Estimated by a model fitted to DFT

crystal, method, remark, work of separation [J/m²]
Sb(0001) in contact with Sc-terminated aluminium diboride-type ScB2(0001), ML-predicted r2SCAN+rVV10, "this method has passed no lab check, and failed one on pairs that react", 1.6